compound & symmetry & functional & remark & predicted band-gap energy [eV] \\
\hline
OsAsSe & P21/c & ML-GW (G0W0 from r2SCAN) & - & 1.39 \\
TeBrO3F5 & P21/c & ML-HSE & - & 4.26 \\
CoScLa$_{10}$Ge$_2$ & Cmm2 & ML-HSE & - & 0.00 \\
GaSrGeH & P3m1 & ML-HSE & - & 1.02 \\
Sm$_3$Br$_4$F & Cc & ML-HSE & 4f levels left out & 0.95 \\
Bi3O4I & P4/mmm & ML-HSE & - & 1.99 \\
Ac$_2$AsH$_2$I & P-3m1 & ML-HSE & - & 2.09 \\
AlNdSrGeO$_6$ & I-4 & ML-GW (G0W0 from r2SCAN) & 4f levels left out & 6.31 \\
BaPr2ZnO5 & I4/mcm & ML-HSE & 4f levels left out & 4.62 \\
Mg$_4$Na$_2$SiP$_2$ & I4/mmm & ML-HSE & - & 1.10 \\
Y$_2$CS & P6$_3$/mmc & ML-HSE & - & 0.53 \\
Na$_3$IO$_4$ & Pmn2$_1$ & ML-HSE & - & 3.79 \\